Neural-network predictions.

With ML-HSE06, we obtain for the point defect N(O) in BaGa2Ge2O8 (P21/c, No. 14) (remark: further charges may be stable) a (0/-1) acceptor level above the valence band of 3.13 eV.

Calculations on the (100) BeIn2SnN4 surface (I-4, No. 82) with ML-r2SCAN+rVV10 yield an IP of 4.99 eV.